Values estimated by a neural network for known or invented materials (not simulated directly).

We ran ML-DFT-r2SCAN on CsK2Na2TlGa2F12 (space group P42/mmc, no. 131) (at 300 K) and found that its c-axis phonon thermal conductivity kph is 0.86 W/m-K.

When ErPtSb (space group C2, no. 5) is calculated with ML-DFT-r2SCAN (remark: 4f levels left out), the estimated SOC-corrected band gap is 0.24 eV.

We ran ML-r2SCAN+rVV10 shifted to the HSE06 gap on Ba3Sb2O8 (space group P-3m1, no. 164) and found that its estimated excess of the optical onset over the energy gap is 0.155 eV.

When CaSc4Ir5 (space group P4/mmm, no. 123) is calculated with ML-DFT-r2SCAN, the interband contribution to ε2 at 1.5 eV is 20.8.

When LaMg24Bi2Sb (space group I4/mcm) is calculated with ML-DFT-r2SCAN, the electronic density of states N(EF) with SO coupling is 0.389 per eV per atom.

When RaNi2Ta2O8 (space group R-3, no. 148) is calculated with ML-r2SCAN+U shifted to the HSE06 gap, the nc(589 nm) is 1.97.

When NbRh2Pt6 (space group P42/mnm) is calculated with ML-DFT-r2SCAN, the interband contribution to ε2 at 0.5 eV is 124.

When Sc2Rh2Al15 (space group R-3m) is calculated with ML-DFT-r2SCAN, the interband contribution to ε2 at 1.5 eV is 42.2.

We ran ML-r2SCAN+rVV10 shifted to the HSE06 gap on I2O7 (space group P212121, no. 19) and found that its long-wavelength limit of the optical refractive index n∞ is 2.02.

We ran ML-DFT-r2SCAN on the neutral cobalt vacancy in Mn4Co8Ga3Si (space group R-3m, no. 166) and found that its change in total supercell magnetisation on introducing a vacancy is 1.148 μ_B.

We ran ML-r2SCAN+rVV10 on MgSb2Te4 (space group C2, no. 5) and found that its estimated bandgap volume deformation potential αV is 3.38 eV.

We ran ML-r2SCAN+rVV10 and r2SCAN on Cs3RbSn4Cl12 (space group Pnma, no. 62) and found that its Fröhlich α (holes) is 5.5.

We ran ML-r2SCAN+U shifted to the HSE06 gap on cubic double perovskite strontium magnesium tungstate and found that its estimated excess of the optical onset over the energy gap is 0.337 eV.

We ran ML-r2SCAN+rVV10 on Ga2Bi3Sb3Te12 (space group P-1, no. 2) and found that its hole effective mass along [001] is 1.03 m_e.

We ran ML-DFT-r2SCAN on ordered Al0.5Ga1.5Fe (space group P6/mmm, no. 191) and found that its optical absorption per unit volume of a small spherical particle in water between 400 and 700 nm is 10.7 μm²/μm³.

We ran ML-r2SCAN+rVV10 on Rb2MgZnP2 (space group P-6m2) and found that its me* (∥ ab) is 0.147 m_e.